Formula; Space group; Theory; Electron effective mass along c [m_0]
orthorhombic AlSc3Se6; Cmc21; ML-DFT-r2SCAN; 1.55
tetragonal CsBaZnBO4H4F4; I-4; ML-DFT-r2SCAN; 0.54
orthorhombic VK5O4; Cmcm; ML-r2SCAN+U; 1.47
B10H6Br4Cl2CdN2; P-4b2; ML-r2SCAN+rVV10; 1.03
tetragonal CoAg2Ba2O2Se2; I4/mmm; ML-DFT-r2SCAN; 0.37
Ag2ZrTeO6; R-3; ML-DFT-r2SCAN; 0.43
tetragonal Ta7BiO19; I4/m; ML-DFT-r2SCAN; 1.63
monoclinic Tl3KCs4Br8; Cc; ML-r2SCAN+rVV10; 0.68
trigonal C18H13BrSe; P31; ML-r2SCAN+rVV10; 4.3
orthorhombic Pr2Li14K7P7O31; Pna21; ML-DFT-r2SCAN; 0.69
LaRhPtO6; P312; ML-DFT-r2SCAN; 13.0
monoclinic PuY2Cs3O6; C2/m; ML-DFT-r2SCAN; 0.99
monoclinic Ga2SrSe6; P2; ML-r2SCAN+rVV10; 0.88
BH6C8O2; Cm; ML-DFT-r2SCAN; 3.0
orthorhombic V2Cu3SrO8F2; Ibam; ML-DFT-r2SCAN; 7.9
trigonal VGa35N36; P3m1; ML-DFT-r2SCAN; 0.37